At the ML-r2SCAN+rVV10 with HSE06 band edges level, monolayer ZrNCl on VN(100) (remark: this method failed a lab check) shows an electron barrier of 0.09 eV. According to ML-r2SCAN+rVV10 with HSE06 band edges, monolayer BiOCl on Ti3C2Cl2 (remark: this method failed a lab check) has an electron barrier of -0.02 eV. At the ML-r2SCAN+rVV10 with HSE06 band edges level, monolayer SnSe2 on Ta(100) (remark: this method failed a lab check) shows an electron barrier of 0.31 eV. According to ML-r2SCAN+rVV10 with HSE06 band edges, single-layer GaS/VS2 (remark: this method failed a lab check) has an electron barrier of 1.96 eV. According to ML-r2SCAN+rVV10 with HSE06 band edges, monolayer arsenene on Ir(111) (remark: this method failed a lab check) has an electron barrier of 0.90 eV. At the ML-r2SCAN+rVV10 with HSE06 band edges level, single-layer HfSe2/In (001) (remark: this method failed a lab check) shows an electron barrier of 0.21 eV. According to ML-r2SCAN+rVV10 with HSE06 band edges, single-layer SnO/NiSi2 (111) (remark: this method failed a lab check) has an electron barrier of 1.65 eV. At the ML-r2SCAN+rVV10 with HSE06 band edges level, single-layer α-In2Se3 (octahedral In down)/NiAl (110) (remark: this method failed a lab check) shows an electron barrier of -0.15 eV. At the ML-r2SCAN+rVV10 with HSE06 band edges level, monolayer SnSe on W(111) (remark: this method failed a lab check) shows an electron barrier of 0.72 eV. At the ML-r2SCAN+rVV10 with HSE06 band edges level, single-layer MoSi2N4/Cu (110) (remark: this method failed a lab check) shows an electron barrier of 0.00 eV. At the ML-r2SCAN+rVV10 with HSE06 band edges level, monolayer ZrSe2 on Fe(110) (remark: this method failed a lab check) shows an electron barrier of 0.31 eV. At the ML-r2SCAN+rVV10 with HSE06 band edges level, monolayer h-BN on IrO2(110) (remark: this method failed a lab check) shows an electron barrier of 3.95 eV. According to ML-r2SCAN+rVV10 with HSE06 band edges, single-layer GaS/Pt (110) (remark: this method failed a lab check) has an electron barrier of 1.03 eV. According to ML-r2SCAN+rVV10 with HSE06 band edges, monolayer ZrS2 on Td-WTe2 (remark: this method failed a lab check) has an electron barrier of 0.26 eV. According to ML-r2SCAN+rVV10 with HSE06 band edges, single-layer α-In2Se3 (tetrahedral In down)/Ni (100) (remark: this method failed a lab check) has an electron barrier of 0.23 eV. According to ML-r2SCAN+rVV10 with HSE06 band edges, monolayer SnO on TaN(110) (remark: this method failed a lab check) has an electron barrier of 1.80 eV. At the ML-r2SCAN+rVV10 with HSE06 band edges level, single-layer ZrS3/WSi2 (110) (remark: this method failed a lab check) shows an electron barrier of 0.10 eV. According to ML-r2SCAN+rVV10 with HSE06 band edges, monolayer HfSe2 on Tl(10-10) (remark: this method failed a lab check) has an electron barrier of 0.18 eV. According to ML-r2SCAN+rVV10 with HSE06 band edges, single-layer MoSe2/Hf (0001) (remark: this method failed a lab check) has an electron barrier of 0.76 eV. At the ML-r2SCAN+rVV10 with HSE06 band edges level, single-layer WSSe (S side down)/Hf (0001) (remark: this method failed a lab check) shows an electron barrier of 0.76 eV. At the ML-r2SCAN+rVV10 with HSE06 band edges level, monolayer MoSSe (Se side down) on Sb(01-12) (remark: this method failed a lab check) shows an electron barrier of 0.71 eV. At the ML-r2SCAN+rVV10 with HSE06 band edges level, single-layer antimonene/TaC (100) (remark: this method failed a lab check) shows an electron barrier of 0.45 eV. According to ML-r2SCAN+rVV10 with HSE06 band edges, single-layer Sb2Te3/Ag (100) (remark: this method failed a lab check) has an electron barrier of -0.30 eV. At the ML-r2SCAN+rVV10 with HSE06 band edges level, single-layer PtS2/TiTe2 (remark: this method failed a lab check) shows an electron barrier of 0.79 eV. At the ML-r2SCAN+rVV10 with HSE06 band edges level, single-layer PbI2/HfTe2 (remark: this method failed a lab check) shows an electron barrier of 0.64 eV. According to ML-r2SCAN+rVV10 with HSE06 band edges, single-layer BiOI/ZrSiTe (remark: this method failed a lab check) has an electron barrier of 0.10 eV. According to ML-r2SCAN+rVV10 with HSE06 band edges, single-layer SnS/Zn (0001) (remark: this method failed a lab check) has an electron barrier of 0.89 eV. According to ML-r2SCAN+rVV10 with HSE06 band edges, single-layer MoSe2/ZrSiSe (remark: this method failed a lab check) has an electron barrier of 1.19 eV. At the ML-r2SCAN+rVV10 with HSE06 band edges level, single-layer Bi2Se3/ZrN (100) (remark: this method failed a lab check) shows an electron barrier of -0.89 eV. At the ML-r2SCAN+rVV10 with HSE06 band edges level, single-layer α-In2Se3 (octahedral In down)/PdBi2 (remark: this method failed a lab check) shows an electron barrier of -0.50 eV. At the ML-r2SCAN+rVV10 with HSE06 band edges level, monolayer SnSe2 on Tl(10-10) (remark: this method failed a lab check) shows an electron barrier of 0.05 eV. According to ML-r2SCAN+rVV10 with HSE06 band edges, single-layer GaTe/Ni (111) (remark: this method failed a lab check) has an electron barrier of 0.70 eV.